| crystal | method | remark | n-type SBH [eV] |
|---|---|---|---|
| single-layer WSe2 on a ZrN (100) electrode | ML-r²SCAN+rVV10 with HSE06 band edges | this method failed a lab check | 0.31 |
| single-layer WSi2N4 on a Nb (110) electrode | ML-r²SCAN+rVV10 with HSE06 band edges | this method failed a lab check | 0.53 |
| single-layer InSe on a Ca2N electrode | ML-r²SCAN+rVV10 with HSE06 band edges | this method failed a lab check | 0.37 |
| single-layer WSSe (Se side down) on a NiTe2 electrode | ML-r²SCAN+rVV10 with HSE06 band edges | this method failed a lab check | 1.25 |
| single-layer WSSe (Se side down) on a Tl (10-10) electrode | ML-r²SCAN+rVV10 with HSE06 band edges | this method failed a lab check | 0.59 |
| single-layer PbI2 on a Co (0001) electrode | ML-r²SCAN+rVV10 with HSE06 band edges | this method failed a lab check | -0.04 |
| single-layer α-In2Se3 (tetrahedral In down) on a Pd (100) electrode | ML-r²SCAN+rVV10 with HSE06 band edges | this method failed a lab check | 0.42 |
| single-layer GeSe on a Mo (110) electrode | ML-r²SCAN+rVV10 with HSE06 band edges | this method failed a lab check | 0.96 |
| single-layer PdS2 on a Mo (110) electrode | ML-r²SCAN+rVV10 with HSE06 band edges | this method failed a lab check | 1.07 |
| single-layer α-In2Se3 (octahedral In down) on a Ga (010) electrode | ML-r²SCAN+rVV10 with HSE06 band edges | this method failed a lab check | -0.27 |
| single-layer α-In2Se3 (tetrahedral In down) on an As (01-12) electrode | ML-r²SCAN+rVV10 with HSE06 band edges | this method failed a lab check | 0.53 |
| monolayer MoSi2N4 on Hf(0001) | ML-r²SCAN+rVV10 with HSE06 band edges | this method failed a lab check | 0.14 |
| single-layer GeS on a Ru (0001) electrode | ML-r²SCAN+rVV10 with HSE06 band edges | this method failed a lab check | 0.87 |
| monolayer WSSe (S side down) on Pd(111) | ML-r²SCAN+rVV10 with HSE06 band edges | this method failed a lab check | 0.90 |
| monolayer antimonene on Cu(100) | ML-r²SCAN+rVV10 with HSE06 band edges | this method failed a lab check | 0.74 |
| single-layer GaTe on a Mg (0001) electrode | ML-r²SCAN+rVV10 with HSE06 band edges | this method failed a lab check | 0.44 |
| single-layer phosphorene on a Mo (111) electrode | ML-r²SCAN+rVV10 with HSE06 band edges | this method failed a lab check | 0.85 |
| monolayer MoSSe (Se side down) on Cd(10-10) | ML-r²SCAN+rVV10 with HSE06 band edges | this method failed a lab check | 0.68 |
| monolayer WSSe (Se side down) on Zn(0001) | ML-r²SCAN+rVV10 with HSE06 band edges | this method failed a lab check | 0.84 |
| single-layer BiOCl on a Ti2CCl2 electrode | ML-r²SCAN+rVV10 with HSE06 band edges | this method failed a lab check | 0.04 |
| single-layer α-In2Se3 (tetrahedral In down) on a Re (10-10) electrode | ML-r²SCAN+rVV10 with HSE06 band edges | this method failed a lab check | 0.29 |
| monolayer GaS on IrTe2 | ML-r²SCAN+rVV10 with HSE06 band edges | this method failed a lab check | 1.30 |
| monolayer PdS2 on Ti(10-11) | ML-r²SCAN+rVV10 with HSE06 band edges | this method failed a lab check | 1.32 |
| single-layer GaTe on a Sc (10-10) electrode | ML-r²SCAN+rVV10 with HSE06 band edges | this method failed a lab check | 1.24 |